Machine-learning estimates, not calculations

cubic niobium monoxide (100)/rhombohedral KSmS2(0001) junction / surrogate r2SCAN+rVV10 (remark: this method failed a lab check: work of separation) / work of separation: 0.58 J/m²
L12 NbRh3(111)/L21 Co2FeAl(111) junction / surrogate r2SCAN+rVV10 / work of separation: 4.1 J/m²
cubic calcium(100)/cubic LuMg(100) junction / surrogate r2SCAN+rVV10 / work of separation: 1.28 J/m²
cubic gallium antimonide (111)A/trigonal magnesium iodide (0001) junction / surrogate r2SCAN+rVV10 / work of separation: 0.2 J/m²
monoclinic molybdenum dioxide (100)/rhombohedral Al6Ge5(10-11) junction / surrogate r2SCAN+rVV10 (remark: this method failed a lab check: work of separation) / work of separation: 2.24 J/m²
trigonal barium zincate (01-12)/orthorhombic RbO(001) junction / surrogate r2SCAN+rVV10 / work of separation: 0.36 J/m²
orthorhombic scandium digermanide (021)/cubic vanadium dihydride (110) junction / surrogate r2SCAN+rVV10 / work of separation: 2.12 J/m²
hexagonal dihafnium sulfide (0001)/tetragonal yttrium disilicide (001) junction / surrogate r2SCAN+rVV10 / work of separation: 3.79 J/m²
PuBr3-type dysprosium chloride (010)/ilmenite-type calcium stannate (10-14) junction / surrogate r2SCAN+rVV10 / work of separation: 0.45 J/m²
tetragonal iron platinum (101)/cubic indium phosphide (111)B junction / surrogate r2SCAN+rVV10 (remark: this method failed a lab check: work of separation) / work of separation: 2.54 J/m²
rhombohedral SmSI(0001)/cubic indium antimonide (111)A junction / surrogate r2SCAN+rVV10 / work of separation: 0.29 J/m²
B2 HoRh(110)/antifluorite potassium telluride (110) junction / surrogate r2SCAN+rVV10 (remark: this method failed a lab check: work of separation) / work of separation: 0.81 J/m²
rhombohedral nickel carbide (10-14)/MoSi2-type TaNi2(001) junction / surrogate r2SCAN+rVV10 / work of separation: 4.4 J/m²
marcasite-type copper diselenide (010)/antifluorite potassium sulfide (110) junction / surrogate r2SCAN+rVV10 (remark: this method failed a lab check: work of separation) / work of separation: 0.61 J/m²
rhombohedral diyttrium carbide (10-14)/tetragonal dicobalt boride (101) junction / surrogate r2SCAN+rVV10 / work of separation: 3.06 J/m²
MoSi2-type OsAl2(101)/chalcopyrite zinc tin antimonide (110) junction / surrogate r2SCAN+rVV10 / work of separation: 2 J/m²
R-3m AgScO2(0001) on I41/amd ScPO4(110) / surrogate r2SCAN+rVV10 / work of separation: 0.57 J/m²
Cmcm InPO4(011) on I-4 ZnGa2S4(100) / surrogate r2SCAN+rVV10 / work of separation: 1.06 J/m²
film of iron(110) on lanthanum aluminate (10−10) / surrogate r2SCAN+rVV10 (remark: this method failed a lab check: a work of adhesion's change between two substrates) / work of separation: 1.27 J/m²
hexagonal Mo2GaC(0001)/chalcopyrite CaGeN2(101) junction / surrogate r2SCAN+rVV10 (remark: this method failed a lab check: work of separation) / work of separation: 2.82 J/m²
hexagonal tungsten carbide (10-10)/cubic ZrRu(100) junction / surrogate r2SCAN+rVV10 / work of separation: 5.15 J/m²
orthorhombic BaAg2(011)/orthorhombic platinum silicide (100) junction / surrogate r2SCAN+rVV10 / work of separation: 2.12 J/m²
tetragonal CoGa3(001)/α-MoB(001) junction / surrogate r2SCAN+rVV10 / work of separation: 3.42 J/m²
hexagonal scandium diboride (11-20)/cubic TbHg(110) junction / surrogate r2SCAN+rVV10 / work of separation: 3.07 J/m²